Estimated by a model fitted to DFT

Formula; System; Theory; Result
4H-SiC; interstitial Cr atom in the +3 charge state; estimated r2SCAN; activation energy for migration 2.95 eV
polar orthorhombic HfO2; N substituting for O paired with the Ca-on-Hf substitution at nearest-neighbour distance; ML-predicted HSE06; binding energy for Ca_Hf(-2) + N_O(0) → Ca_Hf–N_O(-2) -0.05 eV